# Surrogate-model predictions (not first-principles results)

orthorhombic Sn₂Mn₃O₈ in Pmn2₁ by ML-r2SCAN+U => estimated dE_g/d ln V 0.86 eV
Ca2ScAlS5 in Cmc21 by ML-r2SCAN meta-GGA => Pugh's ratio B/G 1.73
monoclinic CaVO₃F in P2₁/m by ML-r2SCAN shifted to the HSE06 gap => optical anisotropy Δn (589 nm) 0.226
Ce2Fe2Si2C in C2/m by ML-r2SCAN meta-GGA => bulk modulus B 76 GPa
tetragonal AlSiBW₄Au₅ in P4/mcc by ML-r2SCAN meta-GGA => ωp,max 4.70 eV
orthorhombic Ba₄Pd₃In in Pmm2 by ML-r2SCAN meta-GGA => Pugh's ratio B/G 2.54
Rb4CuNiOs2O12 in Cc by ML-r2SCAN+U => largest sphere-integrated spin magnetic moment 1.57 Bohr magnetons
Hf2TeS3 in P-3m1 by ML-r2SCAN+rVV10 => constant-volume specific heat capacity at 298 K 0.236 J/g·K